formula & symmetry & case & functional & nitrogen adsorption energy calculated with the RPBE functional [eV] \\
\hline
Nb3AlN2 & P63/mmc & (10-10) surface & ML-RPBE & -1.42 \\